## orthorhombic CaPt(100) surface (#62)
ML-r2SCAN meta-GGA results
specific surface energy: 0.9 J/m^2

## Al3ZrO (R3m), (12-32) surface
ML-r2SCAN meta-GGA results
specific surface energy: 1.0 J/m^2

## cubic Ge₁₉Sn₄Sr₄(310) surface (#217)
ML-r2SCAN meta-GGA results
specific surface energy: 0.8 J/m^2

## monoclinic BCo₆(102) surface (#11)
ML-r2SCAN meta-GGA results
specific surface energy: 2.5 J/m^2

## trigonal GeMnPd₄(202̄1) surface (#164)
ML-r2SCAN meta-GGA results
specific surface energy: 1.4 J/m^2

## tetragonal Ag₆Na₂S₅(107) surface (#139)
ML-r2SCAN meta-GGA results
specific surface energy: 0.3 J/m^2

## triclinic CaLu₆O₂₈Si₈Tc(011) surface (#1)
ML-r2SCAN meta-GGA results
specific surface energy: 1.2 J/m^2

## IrRuOs (Cmcm), (041) surface
ML-r2SCAN meta-GGA results
specific surface energy: 3.2 J/m^2

## orthorhombic Ga₃La₃Si₂(041) surface (#63)
ML-r2SCAN meta-GGA results
specific surface energy: 0.9 J/m^2

## orthorhombic HgMg₂S₂Se(310) surface (#36)
ML-r2SCAN+rVV10 results
specific surface energy: 0.6 J/m^2

## tetragonal BH₄Na(110) surface (#137)
ML-r2SCAN+rVV10 results
specific surface energy: 0.2 J/m^2

## rhombohedral As₂FeRh₄(101̄1) surface (#166)
ML-r2SCAN meta-GGA results
specific surface energy: 1.5 J/m^2